Ca2Ru2Zn (space group Immm), neutral Ru vacancy defect, Ru-rich limit
functional: ML-DFT (r2SCAN)
E_form: 1.02 eV